# Approximate values from a learned model for real and hypothetical materials (not simulated directly)

Calculations on ZrPt6Zn5 (space group Cmmm) with ML-DFT-r2SCAN yield an interband ε2 (0.75 eV) of 34.1.
Calculations on AlRh5Mg2B2 (space group P4/mbm) with ML-DFT-r2SCAN yield an interband ε2 (0.75 eV) of 36.4.
Calculations on Pt4Pd9Cu8La8Ba3 (space group P3m1) with ML-DFT-r2SCAN yield an interband ε2 (0.75 eV) of 41.2.
With ML-DFT-r2SCAN, we obtain for AuRhSb (space group C2/m) an interband ε2 (0.75 eV) of 36.4.
With ML-DFT-r2SCAN, we obtain for Lu3Cu2Ga9 (space group Immm) an interband ε2 (0.75 eV) of 48.3.
With ML-DFT-r2SCAN, we obtain for PtPdNi4Cu4Nb2 (space group I4/mmm) an interband ε2 (0.75 eV) of 48.6.
Calculations on Rh5La7 (space group C2/m) with ML-DFT-r2SCAN yield an interband ε2 (0.75 eV) of 35.7.
Calculations on Pd2TiBa (space group P4/mmm) with ML-DFT-r2SCAN yield an interband ε2 (0.75 eV) of 35.0.
Calculations on Pd6TiTe (space group P4/mmm) with ML-DFT-r2SCAN yield an interband ε2 (0.75 eV) of 36.8.
Calculations on Sn2AgMnSc6La6 (space group I4/mmm) with ML-DFT-r2SCAN yield an interband ε2 (0.75 eV) of 42.9.
With ML-DFT-r2SCAN, we obtain for ZnAgRhLa2 (space group Cm) an interband ε2 (0.75 eV) of 55.
With ML-DFT-r2SCAN, we obtain for AgNbLa2 (space group P21/c) an interband ε2 (0.75 eV) of 66.
Calculations on Al8Au2Pd (space group C2/m) with ML-DFT-r2SCAN yield an interband ε2 (0.75 eV) of 51.
With ML-DFT-r2SCAN, we obtain for RhCaSi2 (space group P21/m) an interband ε2 (0.75 eV) of 25.0.
With ML-DFT-r2SCAN, we obtain for Al8Y3La (space group R3m) an interband ε2 (0.75 eV) of 38.2.
With ML-DFT-r2SCAN, we obtain for Sn2Ga2Ba (space group I4/mmm) an interband ε2 (0.75 eV) of 20.9.
With ML-DFT-r2SCAN, we obtain for HgZrCa (space group P-6m2) an interband ε2 (0.75 eV) of 37.5.
With ML-DFT-r2SCAN, we obtain for AlCa4 (space group P-421c) an interband ε2 (0.75 eV) of 48.3.
With ML-DFT-r2SCAN, we obtain for BaPd2GeAs (space group I4/mmm) an interband ε2 (0.75 eV) of 28.2.
With ML-DFT-r2SCAN, we obtain for Nb25Ca4O40 (space group P2/m) an interband ε2 (0.75 eV) of 8.2.
With ML-DFT-r2SCAN, we obtain for Sn7Au2Sr3 (space group R-3m) an interband ε2 (0.75 eV) of 61.
Calculations on LaSeS (space group I4/mmm) with ML-DFT-r2SCAN yield an interband ε2 (0.75 eV) of 1.01.
With ML-DFT-r2SCAN, we obtain for Hf2CuTa (space group P4/mmm) an interband ε2 (0.75 eV) of 52.
Calculations on ZnPt14Pd (space group Amm2) with ML-DFT-r2SCAN yield an interband ε2 (0.75 eV) of 88.
With ML-DFT-r2SCAN, we obtain for YHfGa (space group P4/nmm) an interband ε2 (0.75 eV) of 34.2.
With ML-DFT-r2SCAN, we obtain for BiAu3 (space group P63/mmc) an interband ε2 (0.75 eV) of 59.
With ML-DFT-r2SCAN, we obtain for Cd2Fe2Mg (space group I4/mmm) an interband ε2 (0.75 eV) of 38.6.
Calculations on Ga2ZrN (space group P4/mmm) with ML-DFT-r2SCAN yield an interband ε2 (0.75 eV) of 40.6.
With ML-DFT-r2SCAN, we obtain for PtNiAl10Sc2Y2 (space group P4/mbm) an interband ε2 (0.75 eV) of 34.6.
With ML-DFT-r2SCAN, we obtain for In6MgSr (space group Amm2) an interband ε2 (0.75 eV) of 88.
With ML-DFT-r2SCAN, we obtain for Ag5Zn6MgY4Ca2 (space group Pmmn) an interband ε2 (0.75 eV) of 55.
Calculations on Ba4HfTa8SiSn6 (space group R3m) with ML-DFT-r2SCAN yield an interband ε2 (0.75 eV) of 25.4.